{"formula": "NbSe2/ML PbI2 contact", "xc": "ML-r2SCAN+rVV10", "unrelaxed work of separation [J/m²]": 0.2}
{"formula": "glassy La0.26Si0.07As0.12Te0.55", "xc": "ML-r²SCAN", "remark": "a learned potential made the glass", "static dielectric constant": 23}
{"formula": "TbTiVN4", "sg": "P212121", "xc": "ML-r²SCAN", "energy of formation [eV/atom]": -1.5}
{"formula": "La3CoIn3Si2", "sg": "P-62m", "xc": "ML-r²SCAN", "bulk modulus [GPa]": 70}
{"formula": "Sr2ZnF6", "sg": "Cmce", "xc": "ML-r²SCAN", "static permittivity": 9}
{"formula": "amorphous Al55Si30Y15 oxide", "xc": "ML-r²SCAN", "remark": "a learned potential made the glass", "formation energy [eV/atom]": -3.2}
{"formula": "La3AlO6", "sg": "Cmc21", "case": "C atom occupying an O lattice site (C_O), in the growth that favours it most", "xc": "ML-r2SCAN with HSE06 band edges", "remark": "further charges may be stable", "formation energy with Fermi level in mid gap [eV]": 3.2}
{"formula": "Al alloyed with Pd (T = 900 K)", "xc": "ML-r²SCAN", "free energy of segregation to grain boundaries [eV]": -0.4}
{"formula": "indium", "sg": "P6/mmm", "case": "neutral In vacancy (V_In), In-rich", "xc": "ML-r²SCAN", "defect formation energy [eV]": 0.3}
{"formula": "C11H9N3", "sg": "P-1", "xc": "ML-r2SCAN+rVV10", "hole mass [m_e]": 6}
{"formula": "Zr4Ga3Ge", "sg": "Pmm2", "case": "neutral Zr vacancy, Zr-rich", "xc": "ML-r²SCAN", "defect formation energy [eV]": 3.4}
{"formula": "Rh(001) coating on orthorhombic perovskite-structured NaTaO3(001)", "xc": "ML-r2SCAN+rVV10 with HSE06 band edges", "electron barrier [eV]": 0.7}
{"formula": "PdV2PoSe4I2F2", "sg": "P1", "xc": "ML-rev-vdW-DF2", "predicted band gap [eV]": 0.0}
{"formula": "glassy Si0.7Zr0.3O2", "xc": "ML-r2SCAN with HSE06's shift", "remark": "a learned potential made the glass; this method failed a lab check", "predicted Tauc gap [eV]": 5.9}
{"formula": "Cs2VCl6", "sg": "Immm", "xc": "ML-HSE", "predicted band gap [eV]": 2.1}
{"formula": "P-421m BaSe3(100) on P4mm BaTiO3(100), fit 2", "xc": "ML-r2SCAN+rVV10", "remark": "this method failed a lab check", "work of separation [J/m²]": 0.6}
{"formula": "Ba", "sg": "P63/mmc", "case": "dilute Se solute", "xc": "ML-r²SCAN", "heat of solution from its element [eV]": -2.7}
{"formula": "Ti4CS5", "sg": "C2/m", "xc": "ML-r²SCAN", "bulk modulus [GPa]": 81}
{"formula": "lithium orthoantimonate", "sg": "P2/c", "case": "Cr atom occupying a Sb lattice site (Cr_Sb)", "xc": "ML-r2SCAN with HSE06 band edges", "remark": "further charges may be stable", "transition level above valence band (0/-1) [eV]": 2.7}
{"formula": "Ni3PdGe4", "sg": "R3", "xc": "ML-r²SCAN", "phonon-limited resistivity at 300 K [μΩ cm]": 28}
{"formula": "stannite Cu2CdGeTe4(110) on top of tetragonal CuInS2(101)", "xc": "ML-r2SCAN+rVV10 with HSE06 band edges", "valence offset (film less substrate) [eV]": 0.4}
{"formula": "Ba2O(CN2)", "sg": "R-3m", "case": "Ba self-interstitial (Ba_i)", "xc": "ML-DD-RSH-CAM", "remark": "further charges may be stable", "transition level above valence band (+1/0) [eV]": 4.5}
{"formula": "interface of GaAsP (P content 6.25%) with AlP on a (001) Ge substrate", "xc": "ML-HSE06 with spin–orbit coupling", "remark": "this method failed a lab check", "hole barrier from the first layer into the second [eV]": 0.9}
{"formula": "SrInP", "sg": "P3m1", "xc": "ML-r2SCAN+rVV10", "mean electron mass [m_e]": 0.5}
{"formula": "Pt2RhNpS6", "sg": "C2/m", "xc": "ML-r²SCAN", "hole mass [m_e]": 1.9}
{"formula": "BaGa2Se3S", "sg": "Ama2", "case": "neutral S-site vacancy (V_S), S-rich", "xc": "ML-r²SCAN", "defect formation energy [eV]": 2.9}
{"formula": "tetragonal HfO2(100)/kesterite Cu2ZnSnS4(100)", "xc": "ML-r2SCAN+rVV10", "remark": "this method failed a lab check", "work of separation [J/m²]": 0.7}
{"formula": "CH4LiN3", "sg": "P21/c", "case": "interstitial N", "xc": "ML-r2SCAN with HSE06 band edges", "remark": "further charges may be stable", "transition level above valence band (+1/0) [eV]": 1.5}
{"formula": "UAu2Al", "sg": "Pnma", "case": "(121) surface", "xc": "ML-r²SCAN", "adsorption energy of H by r2SCAN [eV]": -0.4}
{"formula": "Ca2Ru7O16", "sg": "P-4b2", "xc": "ML-r2SCANh", "remark": "without LO-TO splitting", "top optical phonon [cm-1]": 736}
{"formula": "CuAl3P2Se2", "sg": "P-4m2", "case": "Mn atom occupying an Al lattice site (Mn_Al)", "xc": "ML-HSE", "remark": "further charges may be stable", "transition level above valence band (0/-1) [eV]": 0.4}
{"formula": "K(110) coating on rock salt-structured CaO(110)", "xc": "ML-r2SCAN+rVV10", "remark": "this method failed a lab check", "work of separation [J/m²]": 0.7}